{"compound": "CuSc₃Sn₃Ti₂", "space_group": "#155", "method": "ML-r2SCAN meta-GGA", "bulk modulus [GPa]": 87}